Q: What does ML-r2SCAN+rVV10 give for Ta (110) deposited on Zr-terminated aluminium diboride-type ZrB2 (0001) (remark: this method failed a lab check)?
A: The separation work is 4.5 J/m2.

Task: estimate the ML-HSE06 hybrid DFT result for C4H7N3O in P21/c.
Answer: predicted band gap E_g 5.2 eV